# Properties predicted by machine learning for real and hypothetical materials (not calculations)

ML-DFT-HSE06 run on AlBiO₆Ti₂ [P4/mbm, #127] finished: optical dielectric constant = 5.84